Estimated by a model fitted to DFT

1. 4H-silicon carbide, K_i–Na_i: ML-DFT-HSE06 (remark: shallow levels aren't counted) (+2/0) thermodynamic transition level above the valence band edge 3.01 eV